Approximate values from a learned model for known or invented materials.

Crystal	Space group	Case	Functional	Remark	Result
Cd2KCsP2	I-42m, tetragonal	-	ML-r2SCAN+rVV10	-	me* 0.133 m_e
S14H16NiO9	P-1, triclinic	-	ML-r2SCAN+rVV10	-	estimated Eg 1.35 eV
CaGa2As2	P63/mmc	-	ML-DFT-r2SCAN	without LO-TO splitting	highest phonon wavenumber at q = 0 (without LO–TO splitting) 273 cm⁻¹
TaTiGe	I4/mmm, tetragonal	-	ML-DFT-r2SCAN	-	Drude plasma energy ħΩ_p 3.88 eV
Bi4Sn2Ta12Pa6ZrNa2	Amm2, orthorhombic	-	ML-DFT-r2SCAN	-	estimated Eg 0.00 eV
H23C17N5O7	P21, monoclinic	-	ML-r2SCAN+rVV10	-	hole eff. mass 11.4 m_e
Sn2Mg2SrO7	I4/mmm, tetragonal	-	ML-r2SCAN and HSE06	-	εs 24.8
film of Ir(001) on TaN-terminated ε-Fe2N-type Ta2N(11−21)	-	-	ML-r2SCAN+rVV10	this method failed a lab check	separation work 5.65 J/m^2
Zr4N5	C2/m, monoclinic	(40-1) surface	ML-DFT-r2SCAN	-	surface energy per unit area 1.36 J/m^2
Zr	P63/mmc, hexagonal	isolated Mn solute atom	ML-DFT-r2SCAN	-	solution energy referenced to the solute's elemental chemical potential 0.36 eV
RbTlZn2Cl6	C2/c	-	ML-r2SCAN+rVV10	-	heat of formation -1.57 eV atom⁻¹
amorphous Sb32Ge8Si23Te37	-	-	ML-r2SCAN+D3	a learned potential made the glass	formation energy E_f 0.07 eV atom⁻¹
SnMgRb2S4	I-4, tetragonal	-	ML-DFT-r2SCAN	without LO-TO splitting	highest phonon wavenumber at q = 0 (without LO–TO splitting) 386 cm⁻¹
Hf2Si6NiSn10Rh3	P-4m2, tetragonal	-	ML-DFT-r2SCAN	-	Drude plasma energy ħΩ_p 3.09 eV
Ca4TeS3	Pm-3m, cubic	-	ML-DFT-HSE06	-	estimated Eg 2.57 eV
GaAs1−xSbx (x = 0.3125)/InxGa1−xP (x = 0.25) on a (001) GaAs substrate	-	-	ML-HSE06 + spin-orbit coupling	this method failed a lab check	valence band step from In0.25Ga0.75P to GaAs0.6875Sb0.3125 0.86 eV
GaAs/GaP1−xSbx (x = 0.375) on a (110) GaP substrate	-	-	ML-HSE06 + spin-orbit coupling	this method failed a lab check	conduction band step from GaAs to GaP0.625Sb0.375 -0.16 eV
Zn9LaCa2	R-3m, rhombohedral	-	ML-DFT-r2SCAN	-	K0 65 GPa
GaN/Mg0.125Zn0.875O on GaN(10−10)	-	-	ML-HSE06 + spin-orbit coupling	this method failed a lab check	conduction band step from GaN to Mg0.125Zn0.875O -0.20 eV
a-Ta0.28As0.19Te0.16Se0.37	-	-	ML-r2SCAN+rVV10	a learned potential made the glass	E 37.7 GPa
In0.6875Ga0.3125As/Al0.5Ga0.5As0.25Sb0.75 on InP(001)	-	-	ML-HSE06 + spin-orbit coupling	this method failed a lab check	valence band step from Al0.5Ga0.5As0.25Sb0.75 to In0.6875Ga0.3125As -0.40 eV
In0.51Sn0.29As0.2 metallic glass	-	-	ML-r2SCAN+rVV10	a learned potential made the glass	E 44.1 GPa
β-Al0.25In0.25Ga1.5O3/β-(AlxGa1−x)2O3 (x = 0.75) on a (−201) β-In2O3 substrate	-	-	an ML model of a dielectric-dependent hybrid + spin-orbit coupling	this method failed a lab check	valence band step from β-Al1.5Ga0.5O3 to β-Al0.25In0.25Ga1.5O3 0.37 eV
Re3MoC2	P-6m2, hexagonal	vacancy-mediated Re self-diffusion, path: the easiest	ML-r2SCAN on a learned potential's paths	-	activation energy for migration 3.27 eV
Ru3Y2Si5	P4/mnc, tetragonal	-	ML-DFT-PBEsol	-	intrinsic resistivity at 300 K 113 μΩ·cm
Cr4Nb2LaSiB6	Cmm2, orthorhombic	(100) surface	ML-DFT-r2SCAN	-	surface energy per unit area 2.32 J/m^2
Ba2HfO4	I4/mmm	Cl on O's site	ML-r2SCAN with HSE06 band edges	further charges may be stable	(0/+) thermodynamic transition level above the valence band edge 4.88 eV
Sr2Ga2GeO7	P21	interstitial H	ML-DFT-HSE06	further charges may be stable	(0/+) thermodynamic transition level above the valence band edge 4.11 eV
InBa2SbTe5	Cmc21, orthorhombic	In-site Sn	ML-r2SCAN with HSE06 band edges	further charges may be stable	(0/+) thermodynamic transition level above the valence band edge 0.66 eV
HfSnSi2	P4/nmm	Sn and Si on each other's sites, charge: 0	ML-DFT-r2SCAN	-	defect formation energy E_form of a closely spaced antisite pair 0.46 eV
Pm-3n V3Sb(111) on P6/mmm TiB2(10-11)	-	-	ML-r2SCAN+rVV10	this method failed a lab check	ideal work of separation (W_sep) 4.32 J/m^2
Nd4La6O15	Pbam, orthorhombic	-	ML-DFT-r2SCAN	-	r2SCAN high-frequency relative permittivity 4.12